Surrogate-model predictions

Q: What does ML-HSE06 give for the Hf_Sn–Ca_Sn pair in rutile stannic oxide?
A: The binding energy (positive if they attract) (between neutral defects) is 0.53 eV.

Task: estimate the ML-predicted HSE06 result for the S_O–Nb_Al pair in θ-aluminium oxide.
Answer: binding energy (positive if they attract) (between neutral defects) 0.49 eV

Q: What does surrogate HSE06 give for Ge on Zr's site next to Zr on O's site in monoclinic ZrO2 (P21/c)?
A: The binding energy (positive if they attract) (Fermi level at mid-gap) is 2.55 eV.

Q: What does estimated HSE06 give for C on Si's site next to interstitial Mn in diamond cubic Si (Fd-3m)?
A: The binding energy (positive if they attract) (C_Si(0) + Mn_i(+1) → C_Si–Mn_i(+1)) is 0.07 eV.

Task: estimate the surrogate HSE06 result for the S_C–S_C pair in 4H-silicon carbide (remark: shallow levels aren't counted).
Answer: transition level above valence band (+1/0) 2.82 eV

Q: What does ML-predicted HSE06 give for Mn on Al's site next to a vacancy of Al in wurtzite AlN (P63mc)?
A: The binding energy (positive if they attract) (Mn_Al(-1) + v_Al(-2) → Mn_Al–v_Al(-3)) is -0.01 eV.

Q: What does surrogate HSE06 give for the S_O–Be_Zr pair in HZO (HfZrO₄) (No. 7) (ordered arrangement of the alloy atoms) (remark: shallow levels aren't counted)?
A: The transition level below conduction band (+4/+2) is 3.73 eV.

Q: What does ML-predicted HSE06 give for the Zn_In–Ti_In pair in indium(III) phosphide (InP)?
A: The binding energy (positive if they attract) (Ti_In(+1) + Zn_In(-1) → Ti_In–Zn_In(0)) is 0.31 eV.

Q: What does ML-estimated HSE06 give for Ca on Si's site next to Ge on Si's site in beta-Si3N4 (P63/m)?
A: The binding energy (positive if they attract) (between neutral defects) is 0.23 eV.

Q: What does ML-estimated HSE06 give for Pd migration by the interstitial mechanism in Cu2O (Pn-3m) (cuprite, charge +2)?
A: The migration barrier is 0.86 eV.

Q: What does ML-HSE06 give for the N_O–Cu_In pair in cubic indium sesquioxide?
A: The binding energy (positive if they attract) (Cu_In(-1) + N_O(0) → Cu_In–N_O(-1)) is 1.36 eV.

Task: estimate the surrogate r²SCAN result for P-vacancy-assisted migration of P-site N in gallium(III) phosphide (GaP) (q=+1).
Answer: migration barrier 2.75 eV

Task: estimate the surrogate HSE06 result for the Se_Te–B_Cd pair in cadmium telluride (CdTe).
Answer: binding energy (positive if they attract) (B_Cd(+1) + Se_Te(0) → B_Cd–Se_Te(+1)) -0.11 eV

Q: What does estimated HSE06 give for the Hᵢ–C_O pair in zinc(II) oxide (ZnO)?
A: The binding energy (positive if they attract) (C_O(+2) + H_i(+1) → C_O–H_i(+3)) is -0.4 eV.

Task: estimate the ML-estimated HSE06 result for the Oᵢ–Nb_Sc pair in cubic scandium(III) oxide (No. 206) (remark: shallow levels aren't counted).
Answer: transition level above valence band (+2/0) 1.65 eV

Task: estimate the ML-HSE06 result for the Hᵢ–Ag_In pair in CuAu-I ordered As₂GaIn (ordered arrangement of the alloy atoms).
Answer: binding energy (positive if they attract) (Ag_In(-1) + H_i(+1) → Ag_In–H_i(0)) 0.76 eV

Q: What does surrogate HSE06 give for the Kᵢ–As_Ga pair in monoclinic gallia (remark: shallow levels aren't counted)?
A: The transition level above valence band (+3/+1) is 2.45 eV.

Task: estimate the ML-predicted HSE06 result for the Zr_Si–Cu_Si pair in α-quartz silicon dioxide (remark: shallow levels aren't counted).
Answer: transition level above valence band (0/-1) 1.56 eV

Q: What does ML-predicted HSE06 give for the Cᵢ–S_O pair in baddeleyite-type hafnium dioxide (remark: shallow levels aren't counted)?
A: The transition level below conduction band (+2/0) is 2.72 eV.

Task: estimate the ML-predicted HSE06 result for Ga on O's site next to Hf on La's site in rhombohedral LaAlO3 (R-3c).
Answer: binding energy (positive if they attract) (Ga_O(-1) + Hf_La(+1) → Ga_O–Hf_La(0)) 1.02 eV

Task: estimate the surrogate HSE06 result for the Cᵢ–Hf_Ga pair in gallium(III) nitride (GaN) (remark: shallow levels aren't counted).
Answer: transition level below conduction band (+3/+2) 2.68 eV

Q: What does ML-HSE06 give for the Feᵢ–Be_C pair in diamond (carbon) (remark: shallow levels aren't counted)?
A: The transition level above valence band (+1/0) is 1.39 eV.

Task: estimate the ML-estimated HSE06 result for the V_Ge–Au_Ge pair in germanium (Ge).
Answer: binding energy (positive if they attract) (Fermi level at mid-gap) 1.37 eV

Q: What does ML-HSE06 give for the Feᵢ–V_As pair in gallium(III) arsenide (GaAs) (remark: shallow levels aren't counted)?
A: The transition level above valence band (+2/+1) is 0.14 eV.

Q: What does ML-r²SCAN give for Si migration by the vacancy mechanism in CaF2 (Fm-3m) (fluorite-type, on Ca's site, paired with a vacancy of Ca, charge 0)?
A: The migration barrier is 1.96 eV.

Task: estimate the ML-HSE06 result for the Sr_Ge–Sb_Ge pair in rutile germanium oxide.
Answer: binding energy (positive if they attract) (Sb_Ge(+1) + Sr_Ge(-2) → Sb_Ge–Sr_Ge(-1)) 0.79 eV

Task: estimate the surrogate HSE06 result for the Naᵢ–Hᵢ pair in IGZO (InGaZnO₄) (No. 10) (ordered arrangement of the alloy atoms).
Answer: binding energy (positive if they attract) (H_i(+1) + Na_i(+1) → H_i–Na_i(+2)) -0.16 eV

Task: estimate the estimated HSE06 result for the Kᵢ–N_Se pair in 2H-tungsten diselenide.
Answer: binding energy (positive if they attract) (Fermi level at the valence band's top) 0.26 eV

Task: estimate the ML-predicted HSE06 result for the Zn_Ce–Be_Ce pair in ceria (cerium(IV) oxide).
Answer: binding energy (positive if they attract) (between neutral defects) 1.27 eV

Q: What does ML-estimated HSE06 give for the C_Si–As_Ge pair in zinc-blende GeSi (ordered arrangement of the alloy atoms)?
A: The binding energy (positive if they attract) (between neutral defects) is 0.06 eV.

Q: What does ML-estimated r²SCAN give for N migration by the interstitial mechanism in Y2O3 (Ia-3) (bixbyite, charge +1)?
A: The migration barrier is 1.74 eV.

Q: What does estimated HSE06 give for the Clᵢ–Ba_B pair in h-boron nitride?
A: The binding energy (positive if they attract) (Fermi level at the conduction band's bottom) is 0.41 eV.